Approximate values from a learned model for known or invented materials (not calculations):

According to ML-r²SCAN, Ga₁₃Te₁₂Pd₃Pt₂ (space group P6mm) has an ε″ (interband, 0.5 eV) of 10.5. According to ML-r²SCAN, ScMgB₄ (space group Immm) has an ε″ (interband, 0.5 eV) of 15.8. At the ML-r²SCAN level, Mn₃Si₂ (space group P4/mbm) shows an ε″ (interband, 0.5 eV) of 48. At the ML-r²SCAN level, Sc4ZrMo5 (space group P4/mmm) shows an ε″ (interband, 0.5 eV) of 93. At the ML-r²SCAN level, InCu₆Si₈Ir₃Pd₂Au₄ (space group R3m) shows an ε″ (interband, 0.5 eV) of 61. According to ML-r²SCAN, Ca₃CuGe₃ (space group Cmcm) has an ε″ (interband, 0.5 eV) of 9.6. According to ML-r²SCAN, WZn₃ (space group Pm-3m) has an ε″ (interband, 0.5 eV) of 13.7. According to ML-r²SCAN, Sc₅MgIn₃ (space group P6₃/mcm) has an ε″ (interband, 0.5 eV) of 49. According to ML-r2SCAN+rVV10, CaGa₂SnBi₂ (space group Pmc2₁) has an ε″ (interband, 0.5 eV) of 64. At the ML-r²SCAN level, YRhPdAu (space group Pmmm) shows an ε″ (interband, 0.5 eV) of 14.0. At the ML-r²SCAN level, ZrRu (space group Pm-3m) shows an ε″ (interband, 0.5 eV) of 31.2. At the ML-r²SCAN level, Ba₄Pd₃Pt₅ (space group P-6m2) shows an ε″ (interband, 0.5 eV) of 22.6. According to ML-r²SCAN, Zr₁₂RhMn₃ (space group P4/mmm) has an ε″ (interband, 0.5 eV) of 98. At the ML-r²SCAN level, La₂NbSi₉ (space group P4/mmm) shows an ε″ (interband, 0.5 eV) of 85. At the ML-r²SCAN level, Y₂Pd₄PtGa₃ (space group P-4m2) shows an ε″ (interband, 0.5 eV) of 88. At the ML-r²SCAN level, Y6VRh (space group Pm-3) shows an ε″ (interband, 0.5 eV) of 56.